Approximate values from a learned model for materials that may not exist (not first-principles results):

Task: estimate the ML-r2SCAN+rVV10 result for K7CaSi3SbN6 [P-1] (absolute temperature 300 K).
Answer: κL (isotopically pure) 1.3 W m-1 K-1

Task: estimate the ML-r2SCAN+rVV10 result for SbO(SO4)F [P21/c] (absolute temperature 300 K).
Answer: κL (isotopically pure) 2.5 W m-1 K-1

Q: What does ML-DFT-r2SCAN give for Sr4SnSe2S3 [Imm2] (absolute temperature 300 K)?
A: The κL (isotopically pure) is 2.9 W m-1 K-1.

Task: estimate the ML-DFT-r2SCAN result for ZnInAlTe4 [P2/m].
Answer: mean κ_lat at room temperature with no phonon–isotope scattering (r2SCAN phonon BTE) 4 W m-1 K-1

Task: estimate the ML-DFT-r2SCAN result for RuAl3 [P42/mnm] (absolute temperature 300 K).
Answer: κL (isotopically pure) 7 W m-1 K-1

Q: What does ML-DFT-r2SCAN give for Sr2ScBO5 [Cmc21] (absolute temperature 300 K)?
A: The κL (isotopically pure) is 4 W m-1 K-1.

Task: estimate the ML-DFT-r2SCAN result for Sr2InNbO6 [Fm-3m] (absolute temperature 300 K).
Answer: κL (isotopically pure) 3 W m-1 K-1

Task: estimate the ML-DFT-r2SCAN result for YGa7N8 [Cm] (absolute temperature 300 K).
Answer: κL (isotopically pure) 45 W m-1 K-1

Task: estimate the ML-r2SCAN+rVV10 result for C10H12N2O2 [P-1] (absolute temperature 300 K).
Answer: κL (isotopically pure) 2.2 W m-1 K-1

Task: estimate the ML-DFT-r2SCAN result for BaGa2Ge2O8 [C2/c] (absolute temperature 300 K).
Answer: κL (isotopically pure) 1.3 W m-1 K-1

Task: estimate the ML-DFT-r2SCAN result for Ca3GaN3 [P63/mmc] (absolute temperature 300 K).
Answer: κL (isotopically pure) 7 W m-1 K-1

Task: estimate the ML-DFT-r2SCAN result for Sr7Zn3F20 [Pmn21] (temperature: 300).
Answer: mean κ_lat at room temperature with no phonon–isotope scattering (r2SCAN phonon BTE) 1.2 W m-1 K-1

Q: What does ML-DFT-r2SCAN give for Na4Cu2S3 [I41/a] (absolute temperature 300 K)?
A: The κL (isotopically pure) is 1.3 W m-1 K-1.

Q: What does ML-DFT-r2SCAN give for CeCd3P3 [P63/mmc] (temperature: 300)?
A: The mean κ_lat at room temperature with no phonon–isotope scattering (r2SCAN phonon BTE) is 2.7 W m-1 K-1.

Task: estimate the ML-DFT-r2SCAN result for ScNp3O9 [P21/m].
Answer: mean κ_lat at room temperature with no phonon–isotope scattering (r2SCAN phonon BTE) 5 W m-1 K-1

Task: estimate the ML-DFT-r2SCAN result for CaGa2P2 [R-3m] (at 300 K).
Answer: κL (isotopically pure) 12 W m-1 K-1

Q: What does ML-r2SCAN+rVV10 give for Al2Zn2HgTe2S4 [R3m] (at 300 K)?
A: The κL (isotopically pure) is 2.9 W m-1 K-1.

Q: What does ML-r2SCAN+rVV10 give for CsRbSe [P4/nmm] (absolute temperature 300 K)?
A: The κL (isotopically pure) is 0.7 W m-1 K-1.

Q: What does ML-r2SCAN+rVV10 give for Cu2FeSiS4 [I-42m] (temperature: 300)?
A: The mean κ_lat at room temperature with no phonon–isotope scattering (r2SCAN phonon BTE) is 8 W m-1 K-1.

Task: estimate the ML-r2SCAN+U+rVV10 result for FeSeBr7 [Pm] (absolute temperature 300 K).
Answer: κL (isotopically pure) 0.4 W m-1 K-1

Q: What does ML-r2SCAN+U give for Al4TlIr3F24 [P1] (absolute temperature 300 K)?
A: The κL (isotopically pure) is 2.3 W m-1 K-1.

Task: estimate the ML-DFT-r2SCAN result for Ag2BiZn2GaTe2O12 [I41/acd] (temperature: 300).
Answer: mean κ_lat at room temperature with no phonon–isotope scattering (r2SCAN phonon BTE) 1.4 W m-1 K-1

Task: estimate the ML-DFT-r2SCAN result for LiSc5Se8 [F-43m] (absolute temperature 300 K).
Answer: κL (isotopically pure) 4 W m-1 K-1

Task: estimate the ML-DFT-r2SCAN result for Ba2GeSiN4 [Pmn21].
Answer: mean κ_lat at room temperature with no phonon–isotope scattering (r2SCAN phonon BTE) 4 W m-1 K-1